compound, space group, system, theory, formation energy before relaxation [eV]
Ta3Mg2N, P4132, "neutral N vacancy, N-rich", ML-r2SCAN, 4.1
Fe₂Rh₉, P2₁/c, "neutral V_{Rh} defect, Rh-rich", ML-r2SCAN, 1.8
Ga₄GeO₈, C2/m, "neutral V_{Ge} defect, Ge-rich", ML-r2SCAN, 13
Ag₃Sc₄V, P4/mmm, "neutral Vac_{Ag} defect, Ag-rich", ML-r2SCAN, 1.3
Al₃Ga₄, P6/mmm, "neutral V_{Ga} defect, Ga-rich", ML-r2SCAN, 0.5
STeZn₂, P1̄, "neutral V_{Te} defect, Te-rich", ML-r²SCAN+rVV10, 4.0
YZn₃, P6₃/mmc, "neutral V_{Zn} defect, Zn-rich", ML-r2SCAN, 1.0
As₂Se₃, P1̄, "neutral V_{Se} defect, Se-rich", ML-r²SCAN+rVV10, 1.7
Ba₇CaF₁₆S₆Tl₄, Imma, "neutral V_{S} defect, S-rich", ML-r2SCAN, 1.9
Ni₂Sc₃Si₃, Cmcm, "neutral V_{Sc} defect, Sc-rich", ML-r2SCAN, 3.8
AlPt₂SrZn, I4̄m2, "neutral V_{Pt} defect, Pt-rich", ML-r2SCAN, 2.5
CoCu₂Sc₄, Cmmm, "neutral V_{Co} defect, Co-rich", ML-r2SCAN, 1.3
AgInY, P6̄2m, "neutral V_{Ag} defect, Ag-rich", ML-r2SCAN, 1.1
Ba₈HfO₂₄Sn₇, I4mm, "neutral V_{O} defect, O-rich", ML-r2SCAN, 5.0
La9Tl3Cu6Si2Pd, Pnma, "neutral La vacancy, La-rich", ML-r2SCAN, 2.7
RhS₄SnZn, Imma, "neutral V_{Rh} defect, Rh-rich", ML-r2SCAN, 2.0
Mn2Cr3TiSe8, Pmna, "neutral Ti vacancy, Ti-rich", ML-r2SCAN, 3.7
CaO₈S₂Sr, R3̄, "neutral V_{Sr} defect, Sr-rich", ML-r2SCAN, 12
Mg₂O₄Sn, P4₃22, "neutral V_{O} defect, O-rich", ML-r2SCAN, 6
MgInGaSe4, I-4, "neutral Ga vacancy, Ga-rich", ML-r²SCAN+rVV10, 5.0
Ru₃Sc₃YZn, Pm3̄m, "neutral V_{Sc} defect, Sc-rich", ML-r2SCAN, 4.0
Cd₂HgPt₃, Cmcm, "neutral V_{Hg} defect, Hg-rich", ML-r2SCAN, 1.6
TmZnSn, P63/mmc, "neutral Tm vacancy, Tm-rich", ML-r2SCAN, 2.9
BaRb2SnS4, I222, "neutral S vacancy, S-rich", ML-r2SCAN, 2.7
Mo₇Zr, Im3̄m, "neutral V_{Mo} defect, Mo-rich", ML-r2SCAN, 3.3
BaGeIn, P2₁3, "neutral V_{Ba} defect, Ba-rich", ML-r2SCAN, 2.9
Al₃Fe₄Ge, Pmmm, "neutral V_{Ge} defect, Ge-rich", ML-r2SCAN, 1.8
Ge₄Te₁₂Y, Im3̄, "neutral V_{Te} defect, Te-rich", ML-r2SCAN, 0.9
Ga₂InLaRh₂, P3̄m1, "neutral V_{La} defect, La-rich", ML-r2SCAN, 4.3
GeTe, Fm-3m, "neutral Te vacancy, Te-rich", ML-r2SCAN, 2.3
B₅LiO₁₀Pb₂, P2₁/m, "neutral V_{Pb} defect, Pb-rich", ML-r2SCAN, 6
Be₂CuInTe₄, I4̄2m, "neutral V_{In} defect, In-rich", ML-r²SCAN+rVV10, 2.9